Machine-learning estimates, not calculations

ML-r2SCAN gives W migration by the vacancy mechanism in SiC in P63mc (4H, on Si's site, paired with a vacancy of Si, charge +1) a migration barrier of 5.29 eV.

ML-estimated r2SCAN gives Mo_i diffusion in monoclinic zirconia (net charge +6) a migration barrier of 2.21 eV.